ML estimates for real and hypothetical materials (not first-principles results).

Ag2Ni2Cu2InAl (space group Pm)
functional: ML-r2SCAN meta-GGA
absorption cross section per particle volume (C_abs/V) for a small sphere immersed in water, 400 to 700 nm: 23 μm²/μm³

Zn3Cu6Pd4Au11 (space group R3m)
functional: ML-r2SCAN meta-GGA
absorption cross section per particle volume (C_abs/V) for a small sphere immersed in water, 400 to 700 nm: 24 μm²/μm³

SrPtAuMg2 (space group I-4m2)
functional: ML-r2SCAN meta-GGA
absorption cross section per particle volume (C_abs/V) for a small sphere immersed in water, 400 to 700 nm: 28 μm²/μm³

Y3SbS2 (space group P-3m1)
functional: ML-r2SCAN meta-GGA
absorption cross section per particle volume (C_abs/V) for a small sphere immersed in water, 400 to 700 nm: 25 μm²/μm³

NbRh2Ge2 (space group I4/mmm)
functional: ML-r2SCAN meta-GGA
absorption cross section per particle volume (C_abs/V) for a small sphere immersed in water, 400 to 700 nm: 13 μm²/μm³

Ti4Mn3Al (space group P4/mmm)
functional: ML-r2SCAN meta-GGA
absorption cross section per particle volume (C_abs/V) for a small sphere immersed in water, 400 to 700 nm: 9.0 μm²/μm³

Ba2CuBiO6 (space group I4/mmm)
functional: ML-r2SCAN meta-GGA
absorption cross section per particle volume (C_abs/V) for a small sphere immersed in water, 400 to 700 nm: 25 μm²/μm³

RhPtGaAl (space group P4mm)
functional: ML-r2SCAN meta-GGA
absorption cross section per particle volume (C_abs/V) for a small sphere immersed in water, 400 to 700 nm: 22 μm²/μm³

TaAlSi2Ru2W2 (space group I4/mmm)
functional: ML-r2SCAN meta-GGA
absorption cross section per particle volume (C_abs/V) for a small sphere immersed in water, 400 to 700 nm: 8.4 μm²/μm³

La2Mg7Ga9BiAu (space group C222)
functional: ML-r2SCAN meta-GGA
absorption cross section per particle volume (C_abs/V) for a small sphere immersed in water, 400 to 700 nm: 11 μm²/μm³

La2PdZn4Ni3 (space group P-4m2)
functional: ML-r2SCAN meta-GGA
absorption cross section per particle volume (C_abs/V) for a small sphere immersed in water, 400 to 700 nm: 18 μm²/μm³

CaZr6Pt3Se14 (space group I4/mmm)
functional: ML-r2SCAN+rVV10
absorption cross section per particle volume (C_abs/V) for a small sphere immersed in water, 400 to 700 nm: 12 μm²/μm³

SnGa5 (space group C2/m)
functional: ML-r2SCAN meta-GGA
absorption cross section per particle volume (C_abs/V) for a small sphere immersed in water, 400 to 700 nm: 4.4 μm²/μm³

Zr7ScAlTe12Pd3 (space group Cmcm)
functional: ML-r2SCAN meta-GGA
absorption cross section per particle volume (C_abs/V) for a small sphere immersed in water, 400 to 700 nm: 13 μm²/μm³

Zr6RhIn (space group Pm-3)
functional: ML-r2SCAN meta-GGA
absorption cross section per particle volume (C_abs/V) for a small sphere immersed in water, 400 to 700 nm: 16 μm²/μm³

Ga3Sn (space group I4/mmm)
functional: ML-r2SCAN meta-GGA
absorption cross section per particle volume (C_abs/V) for a small sphere immersed in water, 400 to 700 nm: 3.0 μm²/μm³